# Machine-learning estimates (not first-principles results)

1. Fe6Ir3Mo2Sc24V22 in C2/m: ML-r2SCAN meta-GGA plasma energy 1.56 eV
2. Ta5Bi2 in C2/m: ML-r2SCAN+rVV10 plasma energy 2.77 eV
3. In9Ir3La8Mg8 in C2/m: ML-r2SCAN meta-GGA plasma energy 2.15 eV
4. InSbSe2 in P-4m2: ML-r2SCAN+rVV10 plasma energy 2.24 eV
5. Al5La2Ni3 in Cmc21: ML-r2SCAN meta-GGA plasma energy 2.66 eV
6. AsSZr2 in Imma: ML-r2SCAN meta-GGA plasma energy 4.63 eV
7. Ca2PPt8 in P-3m1: ML-r2SCAN meta-GGA plasma energy 3.70 eV
8. Ba5Na2Y4 in C2/m: ML-r2SCAN meta-GGA plasma energy 1.26 eV
9. Ag7In3 in C2/m: ML-r2SCAN meta-GGA plasma energy 7.61 eV
10. EuSn3 in Cmcm: ML-r2SCAN meta-GGA plasma energy 3.94 eV
11. Ag2As2B4K3Te4 in I4/mmm: ML-r2SCAN meta-GGA plasma energy 2.24 eV
12. Ag4Al11La11Ti10 in Cmc21: ML-r2SCAN meta-GGA plasma energy 1.20 eV
13. ThZn3Sn3As in Pm-3m: ML-r2SCAN meta-GGA plasma energy 5.86 eV
14. U2Pd2In in P4/mbm: ML-r2SCAN meta-GGA plasma energy 2.04 eV
15. Au4Ba8Rh in R-3m: ML-r2SCAN meta-GGA plasma energy 1.97 eV
16. CuPd13Pt4Zn16 in P2/m: ML-r2SCAN meta-GGA plasma energy 5.80 eV
17. Ag2DySi in C2/m: ML-r2SCAN meta-GGA plasma energy 3.43 eV
18. CoGa3Ir4La2 in P-4m2: ML-r2SCAN meta-GGA plasma energy 2.46 eV
19. Ni2ZnGe in P21/m: ML-r2SCAN meta-GGA plasma energy 5.63 eV
20. Cr5In3B3Ru in Pm-3: ML-r2SCAN meta-GGA plasma energy 1.70 eV
21. IrNi9Ti2 in P4/mmm: ML-r2SCAN meta-GGA plasma energy 2.78 eV
22. PdRh4Ge3 in Pmmm: ML-r2SCAN meta-GGA plasma energy 3.01 eV
23. LaSe3Y2 in P-3m1: ML-r2SCAN+rVV10 plasma energy 5.33 eV
24. IrPdRhZr in Pmmm: ML-r2SCAN meta-GGA plasma energy 5.46 eV
25. MgPd7Sb2 in I4/mmm: ML-r2SCAN meta-GGA plasma energy 4.69 eV
26. MoNbSc4 in C2/m: ML-r2SCAN meta-GGA plasma energy 2.50 eV
27. Al8Ga2Sn in C2/m: ML-r2SCAN meta-GGA plasma energy 8.85 eV
28. Ir3Ru3Zn2 in Pmmm: ML-r2SCAN meta-GGA plasma energy 5.33 eV
29. NbZn3Ge7Rh3 in Amm2: ML-r2SCAN meta-GGA plasma energy 3.18 eV
30. Sr8HfZn3Ni4Sb6 in P42/n: ML-r2SCAN meta-GGA plasma energy 1.60 eV
31. AlAu2 in P4/nmm: ML-r2SCAN meta-GGA plasma energy 7.03 eV
32. NiSiZr4 in R3: ML-r2SCAN meta-GGA plasma energy 2.18 eV